Estimates from a network trained on simulations for materials that may not exist

[ML-r²SCAN+rVV10] (10-14) Na2Lu2HfGeS8 surface (R-3, #148): ionization potential = 5.7 eV
[ML-DFT (r2SCAN)] Li2TlBi3S6 (C2/m), (20-1) surface: ionization potential = 4.8 eV
[ML-DFT (r2SCAN)] (11-23) LiDyS2 surface (R-3m, #166) (remark: 4f levels left out): ionization potential = 5.5 eV
[ML-DFT (r2SCAN)] RbZnSb (Pbca), (001) surface: ionization potential = 1.7 eV
[ML-r²SCAN+rVV10] (110) Rb2Se2S surface (Cmc2_1, #36): ionization potential = 4.0 eV
[ML-DFT (r2SCAN)] (100) HgBe2Se3 surface (Imm2, #44): ionization potential = 6.0 eV
[ML-DFT (PBEsol)] (001) Na7Au9Te8 surface (C2, #5): ionization potential = 4.2 eV
[ML-DFT (r2SCAN)] (100) MnAsO3 surface (C2/c, #15): ionization potential = 4.8 eV
[ML-r²SCAN+U] Ni2GaO2(BO3) (Pbam, #55), (201) surface plane: ionization potential = 5.6 eV
[ML-r²SCAN+rVV10] (10-11) Gd2SnBr2 surface (R-3m, #166): ionization potential = 4.2 eV
[ML-DFT (r2SCAN)] Tl2Rb3Ga3Te14 (I-4), (110) surface: ionization potential = 4.5 eV
[ML-DFT (r2SCAN)] (001) Li2Pr6HfMo2O18 surface (P-1, #2) (remark: 4f levels left out): ionization potential = 5.8 eV